Machine-learning estimates, not calculations

Calculations on C on Al's site next to Nb on Al's site in α-Al2O3 in R-3c with estimated HSE (remark: shallow levels aren't counted) yield a transition level below conduction band (-3/-4) of 0.89 eV.
With ML-predicted HSE, we obtain for a vacancy on the O sublattice next to Mo on the Sc site in bixbyite Sc₂O₃ (remark: shallow levels aren't counted) a transition level below conduction band (+1/0) of 1.49 eV.
With ML-HSE, we obtain for a native O interstitial next to Sr on the Hf site in ZrHfO₄ in Pc, #7 (alloy with ordered site occupancy) (remark: shallow levels aren't counted) a transition level below conduction band (0/-2) of 3.97 eV.
Calculations on K on the Ga site next to As on the Ga site in wurtzite GaN in P6₃mc, #186 with ML-predicted HSE (remark: shallow levels aren't counted) yield a transition level below conduction band (+1/0) of 2.46 eV.
Calculations on Y on the B site next to La on the B site in cubic BN with ML-HSE (remark: shallow levels aren't counted) yield a transition level below conduction band (0/-1) of 0 eV.
Calculations on Re on C's site next to interstitial Cl in C in Fd-3m with ML-predicted HSE (remark: shallow levels aren't counted) yield a transition level below conduction band (+3/+2) of 4.72 eV.
With estimated HSE, we obtain for Cu in an interstitial position next to W on the Be site in wurtzite BeO in P6₃mc, #186 (remark: shallow levels aren't counted) a transition level below conduction band (+3/+2) of 5.68 eV.
With estimated HSE, we obtain for Li on Si's site next to a vacancy of O in α-quartz SiO2 in P3221 (remark: shallow levels aren't counted) a transition level below conduction band (-1/-2) of 2.43 eV.
Calculations on Fe in an interstitial position next to Hf on the Ga site in zinc-blende GaAs in F4̄3m, #216 with surrogate HSE (remark: shallow levels aren't counted) yield a transition level below conduction band (+2/+1) of 0.94 eV.
With ML-estimated HSE, we obtain for H in an interstitial position next to Ag on the Hf site in baddeleyite-type HfO₂ (remark: shallow levels aren't counted) a transition level below conduction band (-1/-2) of 3.93 eV.
With estimated HSE, we obtain for S on the Si site next to Bi on the Si site in zinc-blende SiGe (alloy with ordered site occupancy) (remark: shallow levels aren't counted) a transition level below conduction band (0/-1) of 0.07 eV.
With estimated HSE, we obtain for Sc on the Si site next to La on the Hf site in hafnon (HfSiO₄) (remark: shallow levels aren't counted) a transition level below conduction band (+1/0) of 6.8 eV.
Calculations on N on the O site next to Lu on the Ge site in argutite (GeO₂) with ML-predicted HSE (remark: shallow levels aren't counted) yield a transition level below conduction band (-1/-2) of 0.81 eV.
With surrogate HSE, we obtain for N on the As site next to Li on the Ga site in CuAu-I ordered GaInAs₂ (alloy with ordered site occupancy) (remark: shallow levels aren't counted) a transition level below conduction band (-1/-2) of 0.42 eV.
With ML-estimated HSE, we obtain for vanadium in an interstitial position next to a substitutional B impurity in c-Si (remark: shallow levels aren't counted) a transition level below conduction band (+1/0) of 0.31 eV.
With ML-HSE, we obtain for C in an interstitial position next to Cd on the W site in 2H-WSe₂ in P6₃/mmc, #194 (remark: shallow levels aren't counted) a transition level below conduction band (+1/0) of 1.39 eV.
With surrogate HSE, we obtain for a native O interstitial next to N in an interstitial position in β-Ga₂O₃ in C2/m, #12 (remark: shallow levels aren't counted) a transition level below conduction band (+1/0) of 1.7 eV.
With ML-predicted HSE, we obtain for Mg on the Ga site next to F on the Sb site in GaSb-I (remark: shallow levels aren't counted) a transition level below conduction band (+1/0) of 0.33 eV.
With ML-estimated HSE, we obtain for an Y-on-O antisite next to S on the O site in cubic Y₂O₃ in Ia3̄, #206 (remark: shallow levels aren't counted) a transition level below conduction band (0/-1) of 1.45 eV.
Calculations on Y on the Mo site next to Ti on the Mo site in 2H-MoS₂ in P6₃/mmc, #194 with surrogate HSE (remark: shallow levels aren't counted) yield a transition level below conduction band (-2/-3) of 0.19 eV.
Calculations on I on the O site next to Ge on the In site in bixbyite In₂O₃ with surrogate HSE (remark: shallow levels aren't counted) yield a transition level below conduction band (+4/+2) of 2.32 eV.
Calculations on Zr on the Al site next to Cd on the Al site in w-AlN with estimated HSE (remark: shallow levels aren't counted) yield a transition level below conduction band (0/-1) of 0.56 eV.
With ML-estimated HSE, we obtain for Cr in an interstitial position next to a monovacancy in alpha-Ge (remark: shallow levels aren't counted) a transition level below conduction band (-1/-2) of 0.22 eV.
With ML-estimated HSE, we obtain for Sn on the Si site next to F on the O site in Si₂N₂O in Cmc2₁, #36 (remark: shallow levels aren't counted) a transition level below conduction band (+1/-1) of 3.53 eV.